Values estimated by a neural network for materials that may not exist (not first-principles results)

PbIn2Se4 (Cccm), (011) surface, from the bulk band edges by ML-r2SCAN → ionization energy 6.20 eV
a-Ge₁₃La₂₉Se₄₁Zn₁₇ by ML-r2SCAN with HSE06's shift (remark: a learned potential made the glass; this method failed a lab check) → predicted Tauc gap 1.99 eV
PuF₃ (P6₃/m), (101̄0)-oriented surface, from the bulk band edges by ML-HSE06 → ionization energy 6.61 eV
cubic BaTe (100)/zircon-type CaCrO₄ (101) interface by ML-r2SCAN+rVV10 with HSE06 band edges → valence offset (film less substrate) 3.25 eV
Mg₄CdS₅ (I4̄), N_S by ML-r2SCAN+rVV10 with HSE06 band edges (remark: further charges may be stable) → transition level above valence band (0/-1) 1.25 eV
RbAg₃S₂ (C2/m), Ba_Rb by ML-r2SCAN with HSE06 band edges (remark: further charges may be stable) → transition level above valence band (+1/0) 1.11 eV
a-Ge₄₃S₃₇Si₂₀ by ML-r2SCAN with HSE06's shift (remark: a learned potential made the glass; this method failed a lab check) → predicted Tauc gap 0.95 eV
crystalline Ta3V on amorphous ZrO2 by ML-r2SCAN (remark: a learned potential made the glass; this method failed a lab check) → effective work function 3.68 eV
LiAcAg₁₅Ga₈Al₇Se₃₂ (P1) by ML-HSEsol → energy of formation -0.72 eV/atom
a-Hf₂₈S₃₂Se₄₀ by ML-r2SCAN+rVV10 (remark: a learned potential made the glass) → density 6.60 g/cm³
BaPdZnAl (R3m), (112̄0)-oriented surface by ML-r2SCAN → work function 3.14 eV
tetragonal AlGaAs₂ (001) [zincblende (100)] covered by cubic LaNi₂ (100) by ML-r2SCAN+rVV10 with HSE06 band edges (remark: this method failed a lab check) → electron barrier 0.79 eV
LaCu₃S₃ (P3̄1m) by ML-r2SCAN (remark: without LO-TO splitting) → top optical phonon 320 cm-1
B₂Te₂Se₉ (Pnnn) by ML-HSE06 → predicted band gap 1.44 eV
tetragonal CoSn₂ (110) deposited on fcc Cu (110), coincidence cell 3 by ML-r2SCAN+rVV10 (remark: this method failed a lab check) → work of separation 2.53 J/m²
Pt₂Si/4H-SiC (0001̄) Schottky contact by ML-r2SCAN → interface energy 1.35 J/m²
amorphous Co61B39 oxynitride with 45% N by ML-r2SCAN with HSE06's shift (remark: a learned potential made the glass; this method failed a lab check) → predicted Tauc gap 3.24 eV
Al₀.₉₃₇₅Ga₀.₀₆₂₅As₀.₆₈₇₅P₀.₃₁₂₅/In₀.₃₇₅Al₀.₆₂₅As₀.₁₂₅P₀.₈₇₅, (001) orientation, at the in-plane lattice constant of InP by ML-HSE06 + SOC (remark: this method failed a lab check) → hole barrier from the first layer into the second 0.11 eV
CdTe/Hg₀.₃₇₅Cd₀.₆₂₅S₀.₂₅Te₀.₇₅, (001) orientation, at the in-plane lattice constant of CdTe by ML-HSE06 + SOC (remark: this method failed a lab check) → hole barrier from the first layer into the second -0.12 eV
MnAs4Ga (F-43m) by ML-r2SCAN, quasi-harmonic to first order → mean linear thermal expansion at 300 K by r2SCAN 9.4 10⁻⁶/K
LuBa3P3 (P63/mmc) by ML-r2SCAN → mean electron mass 0.64 m_e
Sr₂PaF₁₁ (Ibam) by ML-HSE06 → electronic permittivity 2.30
PuGe2O6 (C2/m) by ML-r2SCAN → hole mass 4.4 m_e
MgMnO(PO₄) (Cc) by ML-r2SCAN+U+rVV10 → bulk modulus 114 GPa